Estimates, from a fitted model

# ML-estimated highest zone-center phonon frequency [cm⁻¹]
K2ScLiF6 (potassium scandium lithium fluoride): 516
Ca0.9981Y0.0019SnO3 (calcium yttrium tin oxide): 723
Er0.04Ce0.96As2Cu1.25: 233
Ca0.264Sr0.066V2O5: 1006
Ti3TlC (titanium thallium carbide): 630
Rb2TeF6: 543
TmCPt: 817
CuGa2O4 (P-3m1): 730
TbBr2: 194
In3Al5O12: 780
Na2CS3: 1164
Mg5Rb2W3O15 (magnesium rubidium tungsten oxide): 932
Cs4BiSe2 (cesium bismuth selenide) (R-3m): 166
Sr2CuGe2O7: 886
Cs14GeSb2O14: 653
MgLi2O2 (magnesium lithium oxide): 555
Cu2Si (copper silicide): 339
MgH12N2O12: 3568
ReCrO3: 702
GeCl: 330
Lu0.99Cr0.01VO4 (lutetium chromium vanadium oxide): 899
NaYS1.86Se0.14: 284
Gd2YTaO7 (gadolinium yttrium tantalum oxide): 852
Zr3CoO6 (zirconium cobalt oxide): 722